Estimated by a model fitted to DFT

[surrogate r2SCAN+rVV10] R3̄m Bi₄Se₃(0001) covered by Pm3̄m YbIn(110): W_sep = 1.1 J m-2
[surrogate r2SCAN+rVV10] Fm3̄m Ir₂P(110) covered by P6₃/mmc Ti₂AlC(0001): W_sep = 5.5 J m-2
[surrogate r2SCAN+rVV10] R-3c Al2O3(01-12) on Pnma TlAgTe(100): W_sep = 0.53 J m-2
[surrogate r2SCAN+rVV10] Re(0001) on V-ended VB2(0001) (aluminium diboride structure) (remark: this method has passed no lab check, and failed one on pairs that react): W_sep = 5.79 J m-2
[surrogate r2SCAN+rVV10] P-6m2 MoC(10-11) on P-6m2 WC(10-10): W_sep = 4.96 J m-2
[surrogate r2SCAN+rVV10] P4₁2₁2 Ti₅Si₄(001) covered by I4₁/amd Zr₉S₂(001): W_sep = 3.97 J m-2
[surrogate r2SCAN+rVV10] Ga(010) on LaScO3(100) (orthorhombic perovskite structure) (remark: this method failed a lab check: a work of adhesion's change between two substrates): W_sep = 1.18 J m-2
[surrogate r2SCAN+rVV10] Ibam SiS₂(110) covered by P6₃/mmc CuAlO₂(101̄0): W_sep = 0.29 J m-2
[surrogate r2SCAN+rVV10] Pbam Ru5Si3(010) on Fm-3m PbS(100) (remark: this method failed a lab check: work of separation): W_sep = 1.75 J m-2
[surrogate r2SCAN+rVV10] P6₃mc CuI(0001)B covered by I4/mcm CuAl₂(110) (remark: this method failed a lab check: work of separation): W_sep = 0.35 J m-2
[surrogate r2SCAN+rVV10] Pnma LaYO₃(001) covered by I4/m Ti₄O₅(101) (remark: this method failed a lab check: work of separation): W_sep = 2.08 J m-2
[surrogate r2SCAN+rVV10] Fm3̄m Cu(110) covered by P6/mmm LaGa₂(101̄1): W_sep = 2.39 J m-2
[surrogate r2SCAN+rVV10] Pca21 PtGeSe(010) on Pm-3m BaSnO3(100): W_sep = 0.62 J m-2
[surrogate r2SCAN+rVV10] P4/mmm SrNb₄O₆(001) covered by Im3̄m Li(110): W_sep = 1.67 J m-2
[surrogate r2SCAN+rVV10] F4̄3m AlP(111)A covered by P6₃/mcm Sc₅Si₃(0001) (remark: this method failed a lab check: work of separation): W_sep = 2.44 J m-2
[surrogate r2SCAN+rVV10] R3m GeTe(112̄0) covered by Pnma Cr₃C(001) (remark: this method failed a lab check: work of separation): W_sep = 2.82 J m-2
[surrogate r2SCAN+rVV10] MgWO₄(1̄11)/Zr(0001) interface (remark: this method failed a lab check: a work of adhesion's change between two substrates): W_sep = 2.86 J m-2
[surrogate r2SCAN+rVV10] Fd3̄m LaRu₂(111) covered by P6/mmm LaGa₂(0001): W_sep = 2.89 J m-2
[surrogate r2SCAN+rVV10] P3̄1m Ta₂N(101̄0) covered by I4/m Ti₅Te₄(110): W_sep = 2.26 J m-2
[surrogate r2SCAN+rVV10] Fm3̄m SrF₂(110) covered by P6₂22 NbSi₂(101̄0) (remark: this method failed a lab check: work of separation): W_sep = 0.89 J m-2
[surrogate r2SCAN+rVV10] I4₁/a ZrGeO₄(001) covered by Pm3̄m TiRu(100) (remark: this method failed a lab check: work of separation): W_sep = 3.46 J m-2
[surrogate r2SCAN+rVV10] Pmc2₁ ScAlN₂(100) [wurtzite (11-20)] covered by P4/mmm MnAl(001) (remark: this method failed a lab check: work of separation): W_sep = 2.37 J m-2
[surrogate r2SCAN+rVV10] Pm3̄m Sc₃InN(110) covered by Im3̄m Ta(110): W_sep = 2.43 J m-2
[surrogate r2SCAN+rVV10] P42/mnm CoGa3(001) on F-43m ErNiSb(110) (remark: this method failed a lab check: work of separation): W_sep = 2.34 J m-2
[surrogate r2SCAN+rVV10] P6/mmm ScB₂(112̄0) covered by P6₃/mmc Be(101̄0): W_sep = 3.7 J m-2
[surrogate r2SCAN+rVV10] P6₃/mmc Re(0001) covered by Fm3̄m Fe₃Al(111): W_sep = 4.21 J m-2
[surrogate r2SCAN+rVV10] Pm-3n W(110) on I41/a SrWO4(101) (remark: this method failed a lab check: work of separation): W_sep = 1.27 J m-2
[surrogate r2SCAN+rVV10] Pnma Co₂Si(100) covered by I4/m Ti₅Te₄(110): W_sep = 2.79 J m-2
[surrogate r2SCAN+rVV10] P6₃/m PrBr₃(101̄0) covered by P6₃/mmc Ti(0001) (remark: this method failed a lab check: work of separation): W_sep = 1 J m-2
[surrogate r2SCAN+rVV10] P6₃/mcm Y₅Ge₃(101̄0) covered by I4₁/amd Sn(110): W_sep = 2.25 J m-2
[surrogate r2SCAN+rVV10] P6₃/mmc Be(101̄0) covered by P6₄22 TaSi₂(101̄0): W_sep = 2.95 J m-2
[surrogate r2SCAN+rVV10] Pnma IrGe(011) covered by P6₃/mmc Os(0001): W_sep = 3.78 J m-2